Machine-learning estimates, not calculations

* YOF, interstitial Re, q = +3, rhombohedral: ML-r2SCAN migration barrier 2.04 eV
* bulk hexagonal BN, Co interstitial beside C at a N site: ML-estimated HSE06 (remark: shallow levels aren't counted) location of ε(+2/+1) above the valence band edge 0.27 eV
* 4H-silicon carbide, Br-on-C substitution complexed with a vanadium-on-Si substitution: surrogate HSE06 binding energy (positive if they attract) (Br_C(+2) + vanadium_Si(0) → Br_C–vanadium_Si(+2)) 2.26 eV
* HfSiO4 in I41/amd, one Te atom in place of a host O atom directly beside Mo at a site normally held by Si: ML-predicted HSE06 binding energy (positive if they attract) (Fermi level at the valence band's top) -1.79 eV